ML-r2SCAN gives HgMg2O3 [P63/mmc] (temperature: 300) a mean lattice thermal conductivity with one isotope of each element at 300 K by the Boltzmann equation in r2SCAN of 21.5 W/(m K). ML-r²SCAN and r²SCAN+rVV10 predicts that Sr12Te4Se7S [P-1] has a static permittivity of 10.6.